At the ML-r2SCAN level, orthorhombic TaBiO4 shows a formation energy of -2.40 eV/atom.

At the ML-r2SCAN level, orthorhombic Sb8Pd3PtO24 (space group Pmc21) shows a formation energy of -1.20 eV/atom.